Estimates for ideal, clean interfaces

Task: estimate the ML-estimated r2SCAN+rVV10 result for the ZrC(110) (rock salt structure)/CoAl(110) interface (remark: this method has passed no lab check, and failed one on pairs that react).
Answer: work of separation 3.79 J/m²

Q: What does ML-estimated r2SCAN+rVV10 give for the TiSi(210) [Pnma]/MgTi₂O₅(110) [Cmcm] interface (remark: this method failed a lab check: work of separation)?
A: The work of separation is 1.32 J/m².

Q: What does ML-estimated r2SCAN+rVV10 give for the YB₆(111) (calcium hexaboride structure)/Au(111) interface (remark: this method has passed no lab check, and failed one on pairs that react)?
A: The work of separation is 1.53 J/m².

Task: estimate the ML-estimated r2SCAN+rVV10 result for the AlInAs₂(001) [P4̄m2] [zincblende (100)]/BaTiO₃(112̄0) [R3m] interface.
Answer: work of separation 0.77 J/m²

Q: What does ML-estimated r2SCAN+rVV10 give for the LuMg(100) [Pm3̄m]/HfN(100) [Fm3̄m] interface?
A: The work of separation is 2.4 J/m².

Q: What does ML-estimated r2SCAN+rVV10 give for the Ti₄O₅(101) [I4/m]/SrY₂O₄(100) [Pnma] interface (remark: this method failed a lab check: work of separation)?
A: The work of separation is 1.74 J/m².

Q: What does ML-estimated r2SCAN+rVV10 give for the ZrGe(001) [Pnma]/Ti₂AlN(0001) [P6₃/mmc] interface?
A: The work of separation is 3.78 J/m².

Task: estimate the ML-estimated r2SCAN+rVV10 result for the ZrSiS(001) [P4/nmm]/SiO₂(110) [I4̄2d] interface (remark: this method failed a lab check: work of separation).
Answer: work of separation 1.38 J/m²

Task: estimate the ML-estimated r2SCAN+rVV10 result for the CdSe(110) [F4̄3m]/RbN₃(001) [I4/mcm] interface.
Answer: work of separation 0.57 J/m²

Task: estimate the ML-estimated r2SCAN+rVV10 result for the RbH(100) [Fm3̄m]/SrMg₂N₂(0001) [P3̄m1] interface.
Answer: work of separation 0.4 J/m²

Task: estimate the ML-estimated r2SCAN+rVV10 result for the VH₂(110) [Fm3̄m]/InGaP₂(001) [P4̄m2] [zincblende (100)] interface (remark: this method failed a lab check: work of separation).
Answer: work of separation 1.76 J/m²

Task: estimate the ML-estimated r2SCAN+rVV10 result for the Co₂FeAl(111) [Fm3̄m]/MgB₄(001) [Pnma] interface (remark: this method failed a lab check: work of separation).
Answer: work of separation 4.11 J/m²

Q: What does ML-estimated r2SCAN+rVV10 give for the CaAg(001) [Cmcm]/MgAu(111) [Pm3̄m] interface?
A: The work of separation is 1.83 J/m².

Q: What does ML-estimated r2SCAN+rVV10 give for the InTaO₄(010) (wolframite structure)/Ir(111) interface (remark: this method failed a lab check: a work of adhesion's change between two substrates)?
A: The work of separation is 1.6 J/m².

Task: estimate the ML-estimated r2SCAN+rVV10 result for Pm-3m LaMg(110) on P63/mmc Ti2GaC(0001).
Answer: work of separation 2.66 J/m²

Q: What does ML-estimated r2SCAN+rVV10 give for P63/mmc Hf(10-10) on F-43m ZnTe(110) (remark: this method failed a lab check: work of separation)?
A: The work of separation is 1.95 J/m².